Surrogate-model predictions

Compound	Theory	Remark	Work of separation [J/m2]
P21/c LaTaO4(100) on Pnma CaZrO3(001)	ML-estimated r²SCAN+rVV10	-	1.53
Pt (001)/Ga2O3 (100) (β-gallia structure) interface	ML-estimated r²SCAN+rVV10	this method failed a lab check: a work of adhesion's change between two substrates	0.93
P6/mmm MgB2 (10-11) covered by Fm-3m Pt (111)	ML-estimated r²SCAN+rVV10	-	3.9
Im-3m Na (111) covered by Pm-3m NbO (110)	ML-estimated r²SCAN+rVV10	-	0.83
Fm-3m InTe (110) covered by I4_1md NbAs (101)	ML-estimated r²SCAN+rVV10	-	1.87
Cmc2_1 Si2N2O (010) covered by I4/mcm Ta2B (101)	ML-estimated r²SCAN+rVV10	this method failed a lab check: work of separation	3.05
P63/mmc Ru(0001) on Fd-3m HfW2(100)	ML-estimated r²SCAN+rVV10	-	5.37
Fm-3m Ni(111) on I4/mmm Pr2O2Te(101)	ML-estimated r²SCAN+rVV10	this method failed a lab check: work of separation	1.27
Pmmn RuB2 (100) covered by P-6m2 WC (10-10)	ML-estimated r²SCAN+rVV10	-	4.33
Fd-3m ScNi2(100) on P-62m Pt2Ge(10-10)	ML-estimated r²SCAN+rVV10	-	4.6
V(110) on N-ended MoN(11−20) (δ-MoN structure)	ML-estimated r²SCAN+rVV10	this method has passed no lab check, and failed one on pairs that react	4.71
Pm-3m NbRh3(100) on Pm-3m ErMg(110)	ML-estimated r²SCAN+rVV10	-	4.15
R-3m Sr2NBr (0001) covered by Pm-3m BaNbO3 (110)	ML-estimated r²SCAN+rVV10	this method failed a lab check: work of separation	0.63
I-42m Cu2HgSiTe4 (103) covered by Fm-3m NaI (110)	ML-estimated r²SCAN+rVV10	-	0.32
Pm-3m Ti3AlN (110) covered by P6_3/mmc Zr (10-11)	ML-estimated r²SCAN+rVV10	-	4
P6_3/mmc CuS (0001) covered by P6_3/mmc Ti3Al (0001)	ML-estimated r²SCAN+rVV10	-	4.21